Estimated by a model fitted to DFT

estimated r²SCAN+rVV10 predicts that cubic ZrRh3(110)/TaN(10-11) [P-6m2] has a work of separation of 5 J/m².
estimated r²SCAN+rVV10 predicts that pyrochlore Lu2Sn2O7(110)/rhombohedral RbHoO2(10-14) has a work of separation of 1.2 J/m².
estimated r²SCAN+rVV10 predicts that hexagonal AuSn(10-11)/cubic BaSnO3(110) (remark: this method failed a lab check: work of separation) has a work of separation of 1.5 J/m².
estimated r²SCAN+rVV10 predicts that cubic LaPb3(110)/trigonal Ti3O(10-11) has a work of separation of 2.5 J/m².
estimated r²SCAN+rVV10 predicts that Pu2C3-type Y2C3(110)/orthorhombic antiperovskite Sr3SiO(100) (remark: this method failed a lab check: work of separation) has a work of separation of 1.6 J/m².
estimated r²SCAN+rVV10 predicts that P63/mmc Ti2GaN(0001) on P4/mmm TiAlN2(001) [rock salt (100)] has a work of separation of 3.2 J/m².
estimated r²SCAN+rVV10 predicts that cubic Co2MnGa(110)/cubic MgAl2O4(110) (remark: this method failed a lab check: work of separation) has a work of separation of 1.6 J/m².
estimated r²SCAN+rVV10 predicts that monoclinic TaS3(10-1)/hexagonal CuS(0001) has a work of separation of 0.6 J/m².
estimated r²SCAN+rVV10 gives cubic BaNbO3(100)/cubic InSb(100) (remark: this method failed a lab check: work of separation) a work of separation of 1 J/m².
estimated r²SCAN+rVV10 predicts that orthorhombic CaZrO3(001)/hexagonal SrP(10-10) has a work of separation of 1.2 J/m².
estimated r²SCAN+rVV10 predicts that Fm-3m NdS(100) on Pmc21 InGaN2(100) [wurtzite (11-20)] (remark: this method failed a lab check: work of separation) has a work of separation of 2.2 J/m².
estimated r²SCAN+rVV10 predicts that cubic CoSi2(111)/cubic ScPdSb(110) (remark: this method failed a lab check: work of separation) has a work of separation of 2.1 J/m².
estimated r²SCAN+rVV10 predicts that Sr(111) on Ti-ended Ti2GaC(0001) (211 MAX structure) (remark: this method has passed no lab check, and failed one on pairs that react) has a work of separation of 1.9 J/m².
estimated r²SCAN+rVV10 gives hexagonal CdSe(10-10)/hexagonal BeO(10-10) a work of separation of 0.4 J/m².
estimated r²SCAN+rVV10 gives Ta(110)/rock salt-type TaN(001) (remark: this method has passed no lab check, and failed one on pairs that react) a work of separation of 3.5 J/m².
estimated r²SCAN+rVV10 gives zircon-type TbPO4(110)/4H SiC(10-10) a work of separation of 1.5 J/m².